Rough figures, taken from calculations and perturbed at random.

This section concerns Cd substituting for Al, Ga or In at the In0.5Al0.5P/In0.5Ga0.5P(001) interface (1.55×10¹⁴ per cm²), whose partition energy E_part (in In0.5Al0.5P − in In0.5Ga0.5P) in approximate r²SCAN is 0.23 eV.
Within the approximate r²SCAN approximation, the E(+2/0) - E_VBM for a nearest-neighbor S(As)–Te(As) pair in cubic GaAs (remark: the host may rearrange around S_As–Te_As(0)) takes the value about 1.21 eV.
If approximate PBE0 is used for a nearest-neighbor Ga(Al)–v(O) pair in θ-Al2O3 (C2/m), the resulting E_bind (positive means attraction) for Ga(Al)⁰ + v(O)⁻¹ -> (Ga(Al)-v(O))⁻¹ is about 1.40 eV.
Method: approximate r²SCAN; property: migration energy for two-dimensional diffusion in the (0 0 1) plane; structure: tin diffusing interstitially in wurtzite GaN (P63mc, charge state +4) (remark: In r2SCAN a form with the displaced host atom further from the guest, or the host further rearranged, lies up to 0.5 eV below the lowest compact form); value: about 1.82 eV.
Turning to La in Au at 750 K, the approximate r²SCAN segregation energy at the most favourable site amounts to about -0.86 eV.
Estimated band offset VBM(InAs) − VBM(Al0.25Ga0.75Sb) for InAs/Al0.25Ga0.75Sb on In0.125Ga0.875Sb(001) (approximate HSE06 + SOC): -0.56 eV.
Note on vacancy-assisted diffusion of substitutional sulfur on oxygen sites in θ-Al2O3 (C2/m, charge state +2): maximum E_saddle among steps that move the dopant with approximate r²SCAN is about 1.18 eV.
The approximate HSE06 result for the migration barrier in all three dimensions of Al migration by the vacancy mechanism in GaAs (F-43m, zinc-blende, on Ga's site, paired with a vacancy of Ga, charge -3) is 1.5 eV.
The approximate r²SCAN value of the intergranular segregation free energy for Tc solute in Al at 450 K is -0.21 eV.
Approximate r2SCAN+rVV10 with HSE06 band edges predicts the p-type SBH for Pnma CoB(001) on P63mc BeO(10-10) (remark: this method failed a lab check: a barrier's change between two metals on one substrate) to be about 4.16 eV.
The approximate r²SCAN prediction for the migration barrier in all three dimensions of F migration by the interstitial mechanism in Rh (Fm-3m, fcc) is 1.30 eV.
Approximate r2SCAN (VASP, relaxed, cells: 2) puts the change in n-type Schottky barrier height for B for Si in the film (site 1, with 2 Ti and 4 Si as neighbours) at a contact of amorphous Ti0.50Si0.50 on Si, wide sample 4 at about -0.11 eV.
